Predictions of a model fitted to DFT for known or invented materials.

[ML-r2SCAN] TiNb (Pm-3m, #221), (100)-oriented surface: surface energy = 2.0 J/m²
[ML-r2SCAN] amorphous SiO₂/HfO₂ with a mixed-oxide dipole layer (75% Tb, 25% Na) (remark: a learned potential made the glass; this method failed a lab check; the HfO2 is largely crystalline): threshold shift = -0.82 V
[ML-r2SCAN] AuGa–CdZnTe₂(001) interface: interface energy = 0.6 J/m²
[ML-r²SCAN+D3] GeSiTe glass (atomic ratio Ge:Si:Te = 11:29:60) (remark: a learned potential made the glass): formation energy = 0.0 eV/atom
[ML-r²SCAN+rVV10 with HSE06 band edges] Sb(0001)/olivine-structured BeAl₂O₄(100) interface: electron barrier = 5.4 eV
[ML-r²SCAN+rVV10] C₁₆H₂₀NiN₁₄ (P-1, #2): formation energy = 0.0 eV per atom
[ML-r²SCAN with HSE06 band edges] Sc3FeC4 on InP(001) (remark: this method failed a lab check): electron barrier = 0.1 eV
[ML-HSE06] Cd₂Nb₂O₇ (cadmium pyroniobate) (Ima2, #46), Nb-on-Cd antisite defect (remark: further charges may be stable): transition level above valence band (+1/0) = 3.5 eV
[ML-r²SCAN+rVV10] Sn₁₆Zn₁₀.₁In₈.₆W₂.₆O₆₂.₈ glass (remark: a learned potential made the glass): density = 6.6 g/cm³
[ML-r²SCAN, quasi-harmonic to first order] Zn₂TeCl₂O₃ (Pmma, #51): mean linear thermal expansion at 300 K by r2SCAN = 16 10⁻⁶/K
[ML-r²SCAN+rVV10] Ti₃₀.₅Al₃.₄O₆₆.₁ glass (remark: a learned potential made the glass): formation energy = -3.3 eV/atom
[ML-r2SCAN] TaNb₂B₃O₁₂ (I4₁/amd, #141), at 300 K: isotopically pure lattice thermal conductivity = 30 W/(m K)
[ML-r2SCAN] Pb₂AgPS₂F₂ (P-4m2, #115): hole mass = 0.7 m_e
[ML-r²SCAN with HSE06 band edges] Ti3Rh5 on InAs(110) (remark: this method failed a lab check): electron barrier = -0.4 eV
[ML-RPBE] FeIr₃Al₂ (P4/mmm, #123), (111)-oriented surface: adsorption energy of N by RPBE = -0.1 eV
[ML-r²SCAN+rVV10] RbY2AgSe4 (Cmcm): electron effective mass = 0.7 electron masses
[ML-r2SCAN] HgBeTe₂ (Pna2₁, #33): electronic permittivity by r2SCAN = 9
[ML-r²SCAN+rVV10 with HSE06 band edges] W₂MoS₆ (P-6m2, #187), missing Mo atom (remark: further charges may be stable): transition level above valence band (+1/0) = 0.0 eV
[ML-r2SCAN] La3Y3Co7Cu4Pt7 (Cmcm): bulk modulus = 128 GPa
[ML-r²SCAN+U] CaFe₂Ta₂(PO₄)₆ (R-3, #148), (14-50)-oriented surface: ionization energy = 7.6 eV
[ML-r²SCAN+D3] GeTeSe glass (atomic ratio Ge:Te:Se = 35:58:7) (remark: a learned potential made the glass): estimated gap without tail states = 0.9 eV
[ML-r2SCAN] ZnTiO₃ (zinc metatitanate) (R-3, #148), (Ti_Zn + Zn_Ti) defect complex, charge: 0: energy to exchange two nearby atoms = 1.0 eV
[ML-r2SCAN] Y3ScFe3Co5 (Cmmm): bulk modulus = 106 GPa
[ML-HSE06] NaIn₃Te₅ (C2/m, #12), (010)-oriented surface, from the bulk band edges: ionization energy = 5.3 eV